Estimates, from a fitted model

Each compound, then its ML-estimated band gap [eV]
Mn0.04TePb0.96 | 0.35
Co3FeCe3Cs3Se10 | 1.2
MoNdBrO4 | 2.9
Cs2ZrIn2S6 | 2.7
Mg2Sn0.98Si0.02 | 0.34
LiCrS1.5O0.5 | 1.7
MnBeGe2N4 (No. 33) | 3.1
Mg2Cs2S3 | 4.1
Mg0.94Be0.06ScGaS4 | 2.8
RuTaO4 | 1.1
EuTlPSe4 | 1.8
AgK0.15Rb0.85Ga2O4 | 2.8
Si0.76CdSn0.24As2 | 1.2
AsS0.9O2.1 | 3.9
Pb0.73Ag0.27Se | 0.28
Sr0.98Ca0.02MnO3 | 2.4
Sb1.95Re0.05PbO6 | 3.3
Ag0.8K0.2I | 2.7
SnAl2S6Si | 2.6
Bi2Se2.33Te0.67 | 0.27
Cs3Sb2I8.25Cl0.75 (P-3m1) | 2.0
BaGeTeO6 | 4.5
Pr3Eu6Br19 | 2.8
Mo2ScLiO8 | 3.9